Estimated by a model fitted to DFT

formula; symmetry; case; functional; result
silicon; -; B_Si substitutional defect with As at a site normally held by Si as its nearest neighbour; ML-predicted HSE06; binding energy (positive if they attract) (Fermi level at mid-gap) 0.37 eV
monoclinic Ga2O3; -; one F atom in an interstitial position with Zn on the Ga sublattice as its nearest neighbour; estimated HSE06; binding energy (positive if they attract) (Zn_Ga(-1) + F_i(0) → Zn_Ga–F_i(-1)) 0.31 eV
beta-Si3N4; P63/m; Be_i interstitial beside Zn replacing a Si atom; surrogate HSE06; charge-conserving binding energy for Zn_Si(-1) + Be_i(+2) → Zn_Si–Be_i(+1) 2.21 eV
bulk 2H-WS2; -; single Cr interstitial with the Mn interstitial as its nearest neighbour; ML-HSE06; binding energy of the complex formed via Cr_i(+1) + Mn_i(+2) → Cr_i–Mn_i(+3) -0.33 eV
monoclinic ZrO2; P21/c; N_O-Na_Zr pair; estimated HSE06; binding energy of the pair in charge state -1 1.96 eV
θ-Al2O3; C2/m; one Sc atom in place of a host Al atom paired with Hf at a site normally held by Al at nearest-neighbour distance; ML-HSE06; binding energy of the 0 complex 0.33 eV
crystalline InGaZnO4, with Ga and Zn ordered in rows; -; one Mn atom in place of a host In atom next to substitutional P on the In site; ML-estimated HSE06; binding energy at E_F = the valence band's top -0.5 eV
wurtzite GaN; -; As on Ga's site next to Li on Ga's site; ML-estimated HSE06; fixed-charge binding energy (q = 0) 2.11 eV